According to ML-DFT-HSE06, amorphous Sb40Ge15Se40Te5 (remark: a learned potential made the glass) has a predicted gap without tail states of 1.50 eV.
At the ML-DFT-r2SCAN level, amorphous Ti63Sb20Mg17 oxide (remark: a learned potential made the glass) shows a predicted gap with tail states of 2.84 eV.